{"formula": "Co2TaGe", "sg": "P63/mmc", "xc": "ML-r2SCAN", "bulk modulus [GPa]": 213}
{"formula": "Ca3Lu", "sg": "Pm-3m", "xc": "ML-r2SCAN", "bulk modulus [GPa]": 21}